Crystal & Functional & Remark & Formation energy [eV/atom] \\
\hline
amorphous Ge46Y26Sc17Ta11 oxide & ML-r2SCAN meta-GGA & a learned potential made the glass & -2.86 \\
amorphous silicon lanthanum oxynitride (La/(Si+La) = 0.46, N/(N+O) = 0.22) & ML-r2SCAN meta-GGA & a learned potential made the glass & -2.90 \\
a-Ge₀.₂₁Si₀.₁₅As₀.₃₈Se₀.₂₆ & ML-r2SCAN+D3 & a learned potential made the glass & -0.05 \\
a-Sc₀.₆₄Sr₀.₂₅Ta₀.₁₁O₁.₄₈ & ML-r2SCAN meta-GGA & a learned potential made the glass & -3.37 \\
a-Ge₀.₆₄Ti₀.₃₆O₂ & ML-r2SCAN meta-GGA & a learned potential made the glass & -2.42 \\
a-Al₀.₅Sc₀.₂₉Mg₀.₂₁O₁.₄ & ML-r2SCAN meta-GGA & a learned potential made the glass & -3.23 \\
a-Ta₀.₄₇Al₀.₃₇Ge₀.₁₆O₂.₀₅ & ML-r2SCAN meta-GGA & a learned potential made the glass & -2.87 \\
a-Ge$_{45}$Te$_{28}$Sb$_{17}$Se$_{10}$ & ML-r2SCAN+D3 & a learned potential made the glass & 0.03 \\
amorphous Ge13As8S45Te34 & ML-r2SCAN+D3 & a learned potential made the glass & -0.06 \\
a-Si₀.₄₆La₀.₃₇Ti₀.₁₅Sr₀.₀₂O₁.₇₉ & ML-r2SCAN meta-GGA & a learned potential made the glass & -3.30 \\
a-Si₀.₄₄La₀.₄Y₀.₁₆O₁.₇₂ & ML-r2SCAN meta-GGA & a learned potential made the glass & -3.43 \\
a-Ge₀.₂As₀.₁₃Se₀.₆₇ & ML-r2SCAN+D3 & a learned potential made the glass & -0.11 \\